This document contains no calculations or measurements, only machine-learned estimates of what each named method would give. Some random noise has been added.

With the estimated r²SCAN functional, the work of separation after relaxation for TiAl (101) deposited over oxygen at a dose of 7.1e14 cm^-2 on IrO2 (100) (rutile type) (remark: not checked against measurements) works out to 4.0 J/m^2.
Question: For In (101) bonded to ZnO (10-10) (wurtzite type) with sulfur impurities at 1.2e15 cm⁻² in between (remark: this method failed a lab check: a work of adhesion's change between two substrates), what is the interfacial work of separation in estimated r²SCAN+rVV10? Answer: 0.9 J/m^2.
[estimated r²SCAN] The relaxed work of separation for Ru (0001) on TaB (111) (CrB type) with chlorine at a dose of 3.3e14 cm^-2 between them (remark: not checked against measurements) is 0.98 J/m^2.
As for the Na (110)/SrF2 (111) (fluorite type) junction incorporating 2.8e14 atoms/cm² of sulfur (remark: not checked against measurements), the separation energy per unit area (after relaxation, impurity kept on the side that minimizes the energy) with estimated r²SCAN comes out at about 0.5 J/m^2.
